Learned estimates of DFT results for possibly hypothetical materials (not calculations).

EuSO3Cl [Pnma] | ML-r2SCAN | hole eff. mass: 12.9 m_e